Surrogate-model predictions

Q: What does ML-predicted HSE06 hybrid DFT give for the Be-Cr pair (Be_Si–Cr_i) in beta-carborundum (remark: shallow levels aren't counted)?
A: The charge-state transition level (2+/1+) referenced to the VBM is 0.26 eV.